Rough figures, taken from calculations and perturbed at random.

Using approximate DFT-HSE06, we find that the pair binding energy (p-type limit, E_F = E_v, isolated defects minus complex) for Te on Sb's site next to interstitial H in zinc-blende GaSb (F-43m) (remark: the host may rearrange around Te_Sb–H_i(0)) is -0.5 eV.
Evaluating the pair binding energy ((Mg_{Al}–Hᵢ)⁻² formed from Mg_{Al}⁻¹ + Hᵢ⁻¹, isolated defects minus complex) for a defect pair of a Mg substitutional on Al and interstitial H in AlN with approximate DFT-r2SCAN gives about -0.46 eV.
The approximate DFT-HSE06 pair binding energy (n-type limit, E_F = E_c, isolated defects minus complex) for a defect pair of a N substitutional on O and a P substitutional on Ge in α-quartz GeO₂ (P3₁21) (remark: the host may rearrange around P_Ge(-1)) is about 0.90 eV.
[approximate DFT-r2SCAN] The pair binding energy ((Mg_{B}–V_{B})⁰ formed from Mg_{B}⁰ + V_{B}⁰, isolated defects minus complex) for Mg on B's site next to a vacancy of B in h-BN (P63/mmc) (remark: Mg_B–v_B(0) can rearrange into a lower defect; Mg_B–v_B(0) has rearranged away from the named sites; Mg_B–v_B can rearrange into a lower defect; v_B can rearrange into a lower defect) is 4.06 eV.
The pair binding energy ((B_{Si}–N_{O})⁻¹ formed from B_{Si}⁻¹ + N_{O}⁰, isolated defects minus complex) obtained with approximate DFT-HSE06 for B on Si's site next to N on O's site in alpha-quartz SiO2 (P3221) is about 0.34 eV.
Applied to a defect pair of a F substitutional on O and a N substitutional on O in anatase TiO₂ (I4₁/amd), approximate DFT-HSE06 gives the pair binding energy ((F_{O}–N_{O})⁰ formed from F_{O}⁺¹ + N_{O}⁻¹, isolated defects minus complex) as about 0.42 eV.
The value we adopt for the approximate PBE0 pair binding energy ((N_{O}–V_{Zn})⁻² formed from N_{O}⁰ + V_{Zn}⁻², isolated defects minus complex) of a defect pair of a N substitutional on O and a Zn monovacancy in InGaZnO₄ (P2/m, an ordered alloy) (remark: N_O–v_Zn can rearrange into a lower defect) is about -0.20 eV.
